## In0.4375Al0.5Ga0.0625As0.75Sb0.25/AlAs on GaSb(001)
ML-HSE06 + SOC results
remark: this method failed a lab check
valence band offset ΔE_v (positive if lower in AlAs): 0.3 eV